interface of In₀.₃₁₂₅Ga₀.₆₈₇₅As₀.₇₅Sb₀.₂₅ with GaSb₀.₀₆₂₅As₀.₉₃₇₅ (substrate: AlSb(001)) | ML-HSE06+SOC (remark: this method failed a lab check) | conduction band offset of GaAs₀.₉₃₇₅Sb₀.₀₆₂₅ with respect to In₀.₃₁₂₅Ga₀.₆₈₇₅As₀.₇₅Sb₀.₂₅: -0.02 eV
interface of Cd₀.₅₆₂₅Mg₀.₄₃₇₅S₀.₃₇₅Se₀.₆₂₅ with GaSb₀.₇₅As₀.₂₅ (substrate: GaSb(110)) | ML-HSE06+SOC (remark: this method failed a lab check) | conduction band offset of GaAs₀.₂₅Sb₀.₇₅ with respect to Cd₀.₅₆₂₅Mg₀.₄₃₇₅S₀.₃₇₅Se₀.₆₂₅: 0.01 eV
interface of AlAs with Ge₀.₈₇₅Si₀.₁₂₅ (substrate: Si₀.₆₈₇₅Ge₀.₃₁₂₅(001)) | ML-HSE06+SOC (remark: this method failed a lab check) | conduction band offset of Si₀.₁₂₅Ge₀.₈₇₅ with respect to AlAs: 0.21 eV
Si0.03125Ge0.96875/Ge on Si0.25Ge0.75(001) | ML-HSE06+SOC (remark: this method failed a lab check) | conduction band offset of Ge with respect to Si₀.₀₃₁₂₅Ge₀.₉₆₈₇₅: -0.01 eV
interface of Zn₀.₈₇₅Cd₀.₁₂₅O with Al₀.₉₃₇₅In₀.₀₆₂₅N (substrate: GaN(0001)) | ML-HSE06+SOC (remark: this method failed a lab check) | conduction band offset of In₀.₀₆₂₅Al₀.₉₃₇₅N with respect to Cd₀.₁₂₅Zn₀.₈₇₅O: 1.65 eV
In0.0625Al0.125Ga0.8125N/In0.3125Al0.6875N on GaN(0001) | ML-HSE06+SOC (remark: this method failed a lab check) | conduction band offset of In₀.₃₁₂₅Al₀.₆₈₇₅N with respect to In₀.₀₆₂₅Al₀.₁₂₅Ga₀.₈₁₂₅N: -0.17 eV
interface of Mg₀.₉₃₇₅Zn₀.₀₆₂₅S with InP (substrate: Zn₀.₃₇₅Mg₀.₆₂₅S(001)) | ML-HSE06+SOC (remark: this method failed a lab check) | conduction band offset of InP with respect to Zn₀.₀₆₂₅Mg₀.₉₃₇₅S: -0.76 eV
interface of In₀.₂₅Al₀.₃₇₅Ga₀.₃₇₅As with In₀.₅Ga₀.₅As₀.₆₈₇₅P₀.₃₁₂₅ (substrate: GaAs(001)) | ML-HSE06+SOC (remark: this method failed a lab check) | conduction band offset of In₀.₅Ga₀.₅As₀.₆₈₇₅P₀.₃₁₂₅ with respect to In₀.₂₅Al₀.₃₇₅Ga₀.₃₇₅As: -0.33 eV
interface of Mg₀.₅₆₂₅Cd₀.₄₃₇₅S with MgSe₀.₇₅S₀.₂₅ (substrate: MgSe(110)) | ML-HSE06+SOC (remark: this method failed a lab check) | conduction band offset of MgS₀.₂₅Se₀.₇₅ with respect to Cd₀.₄₃₇₅Mg₀.₅₆₂₅S: 0.63 eV
interface of MgSe with Al₀.₇₅Ga₀.₂₅As₀.₈₇₅P₀.₁₂₅ (substrate: InP(001)) | ML-HSE06+SOC (remark: this method failed a lab check) | conduction band offset of Al₀.₇₅Ga₀.₂₅As₀.₈₇₅P₀.₁₂₅ with respect to MgSe: -0.26 eV
interface of In₀.₂₅Ga₀.₇₅As₀.₆₈₇₅Sb₀.₃₁₂₅ with Al₀.₉₃₇₅In₀.₀₆₂₅As (substrate: GaP₀.₅Sb₀.₅(001)) | ML-HSE06+SOC (remark: this method failed a lab check) | conduction band offset of In₀.₀₆₂₅Al₀.₉₃₇₅As with respect to In₀.₂₅Ga₀.₇₅As₀.₆₈₇₅Sb₀.₃₁₂₅: 0.36 eV
interface of Ga₀.₅In₀.₅P with GaP₀.₆₈₇₅As₀.₃₁₂₅ (substrate: GaSb(001)) | ML-HSE06+SOC (remark: this method failed a lab check) | conduction band offset of GaAs₀.₃₁₂₅P₀.₆₈₇₅ with respect to In₀.₅Ga₀.₅P: -0.12 eV
CdSe/In0.8125Al0.1875As0.875Sb0.125 on InP(001) | ML-HSE06+SOC (remark: this method failed a lab check) | conduction band offset of In₀.₈₁₂₅Al₀.₁₈₇₅As₀.₈₇₅Sb₀.₁₂₅ with respect to CdSe: 0.15 eV
interface of InSb₀.₁₂₅As₀.₈₇₅ with Ga₀.₄₃₇₅Al₀.₅₆₂₅Sb (substrate: InAs(001)) | ML-HSE06+SOC (remark: this method failed a lab check) | conduction band offset of Al₀.₅₆₂₅Ga₀.₄₃₇₅Sb with respect to InAs₀.₈₇₅Sb₀.₁₂₅: 1.33 eV
GaAs/Al0.375Ga0.625As0.5625P0.4375 on GaAs(110) | ML-HSE06+SOC (remark: this method failed a lab check) | conduction band offset of Al₀.₃₇₅Ga₀.₆₂₅As₀.₅₆₂₅P₀.₄₃₇₅ with respect to GaAs: 0.28 eV
interface of In₀.₃₁₂₅Ga₀.₆₈₇₅As₀.₁₈₇₅Sb₀.₈₁₂₅ with InP (substrate: Al₀.₈₁₂₅Ga₀.₁₈₇₅Sb(001)) | ML-HSE06+SOC (remark: this method failed a lab check) | conduction band offset of InP with respect to In₀.₃₁₂₅Ga₀.₆₈₇₅As₀.₁₈₇₅Sb₀.₈₁₂₅: -0.11 eV
interface of Ga₀.₅₆₂₅In₀.₄₃₇₅P with Cd₀.₆₈₇₅Mg₀.₃₁₂₅S₀.₆₂₅Se₀.₃₇₅ (substrate: In₀.₂₅Ga₀.₇₅As(001)) | ML-HSE06+SOC (remark: this method failed a lab check) | conduction band offset of Cd₀.₆₈₇₅Mg₀.₃₁₂₅S₀.₆₂₅Se₀.₃₇₅ with respect to In₀.₄₃₇₅Ga₀.₅₆₂₅P: -0.36 eV
interface of Al₀.₃₁₂₅In₀.₆₈₇₅P with Ga₀.₅In₀.₅P (substrate: AlP(001)) | ML-HSE06+SOC (remark: this method failed a lab check) | conduction band offset of In₀.₅Ga₀.₅P with respect to In₀.₆₈₇₅Al₀.₃₁₂₅P: 0.12 eV
interface of InP₀.₉₃₇₅As₀.₀₆₂₅ with Ga₀.₈₁₂₅In₀.₁₈₇₅As (substrate: InP(001)) | ML-HSE06+SOC (remark: this method failed a lab check) | conduction band offset of In₀.₁₈₇₅Ga₀.₈₁₂₅As with respect to InAs₀.₀₆₂₅P₀.₉₃₇₅: -0.20 eV
In0.9375Ga0.0625P/InP on InP(001) | ML-HSE06+SOC (remark: this method failed a lab check) | conduction band offset of InP with respect to In₀.₉₃₇₅Ga₀.₀₆₂₅P: 0.00 eV
interface of ZnSe₀.₅₆₂₅S₀.₄₃₇₅ with AlAs (substrate: AlAs(110)) | ML-HSE06+SOC (remark: this method failed a lab check) | conduction band offset of AlAs with respect to ZnS₀.₄₃₇₅Se₀.₅₆₂₅: 0.28 eV
interface of In₀.₈₁₂₅Al₀.₁₈₇₅As₀.₅₆₂₅P₀.₄₃₇₅ with In₀.₆₂₅Al₀.₃₇₅As₀.₇₅Sb₀.₂₅ (substrate: InP(001)) | ML-HSE06+SOC (remark: this method failed a lab check) | conduction band offset of In₀.₆₂₅Al₀.₃₇₅As₀.₇₅Sb₀.₂₅ with respect to In₀.₈₁₂₅Al₀.₁₈₇₅As₀.₅₆₂₅P₀.₄₃₇₅: 0.12 eV
interface of InP₀.₄₃₇₅As₀.₅₆₂₅ with In₀.₈₁₂₅Al₀.₁₈₇₅As₀.₇₅Sb₀.₂₅ (substrate: InAs(001)) | ML-HSE06+SOC (remark: this method failed a lab check) | conduction band offset of In₀.₈₁₂₅Al₀.₁₈₇₅As₀.₇₅Sb₀.₂₅ with respect to InAs₀.₅₆₂₅P₀.₄₃₇₅: 0.10 eV
ZnS0.125Se0.875/Al0.3125Ga0.6875P on GaP(110) | ML-HSE06+SOC (remark: this method failed a lab check) | conduction band offset of Al₀.₃₁₂₅Ga₀.₆₈₇₅P with respect to ZnS₀.₁₂₅Se₀.₈₇₅: 0.02 eV
interface of GaP₀.₃₇₅As₀.₆₂₅ with Ge₀.₅₆₂₅Si₀.₄₃₇₅ (substrate: GaP₀.₉₃₇₅Sb₀.₀₆₂₅(001)) | ML-HSE06+SOC (remark: this method failed a lab check) | conduction band offset of Si₀.₄₃₇₅Ge₀.₅₆₂₅ with respect to GaAs₀.₆₂₅P₀.₃₇₅: -0.36 eV
interface of InAs with CdSe (substrate: GaSb(001)) | ML-HSE06+SOC (remark: this method failed a lab check) | conduction band offset of CdSe with respect to InAs: 0.31 eV
interface of In₀.₁₂₅Al₀.₈₁₂₅Ga₀.₀₆₂₅N with Mg₀.₁₂₅Cd₀.₁₈₇₅Zn₀.₆₈₇₅O (substrate: GaN(0001)) | ML-HSE06+SOC (remark: this method failed a lab check) | conduction band offset of Mg₀.₁₂₅Cd₀.₁₈₇₅Zn₀.₆₈₇₅O with respect to In₀.₁₂₅Al₀.₈₁₂₅Ga₀.₀₆₂₅N: -1.21 eV
Si0.3125Ge0.6875/In0.5625Al0.4375As on GaAs(110) | ML-HSE06+SOC (remark: this method failed a lab check) | conduction band offset of In₀.₅₆₂₅Al₀.₄₃₇₅As with respect to Si₀.₃₁₂₅Ge₀.₆₈₇₅: 0.02 eV
interface of In₀.₅₆₂₅Al₀.₄₃₇₅As₀.₂₅P₀.₇₅ with Al₀.₂₅Ga₀.₇₅As₀.₀₆₂₅Sb₀.₉₃₇₅ (substrate: InP(001)) | ML-HSE06+SOC (remark: this method failed a lab check) | conduction band offset of Al₀.₂₅Ga₀.₇₅As₀.₀₆₂₅Sb₀.₉₃₇₅ with respect to In₀.₅₆₂₅Al₀.₄₃₇₅As₀.₂₅P₀.₇₅: 0.20 eV
interface of Al₀.₅In₀.₅As with Al₀.₆₂₅Ga₀.₃₇₅As₀.₄₃₇₅Sb₀.₅₆₂₅ (substrate: InAs(001)) | ML-HSE06+SOC (remark: this method failed a lab check) | conduction band offset of Al₀.₆₂₅Ga₀.₃₇₅As₀.₄₃₇₅Sb₀.₅₆₂₅ with respect to In₀.₅Al₀.₅As: 0.53 eV
interface of In₀.₃₁₂₅Al₀.₃₇₅Ga₀.₃₁₂₅As with GaP (substrate: InP(001)) | ML-HSE06+SOC (remark: this method failed a lab check) | conduction band offset of GaP with respect to In₀.₃₁₂₅Al₀.₃₇₅Ga₀.₃₁₂₅As: -0.07 eV
interface of GaP₀.₃₇₅As₀.₆₂₅ with AlAs (substrate: Al₀.₇₅Ga₀.₂₅P(001)) | ML-HSE06+SOC (remark: this method failed a lab check) | conduction band offset of AlAs with respect to GaAs₀.₆₂₅P₀.₃₇₅: -0.55 eV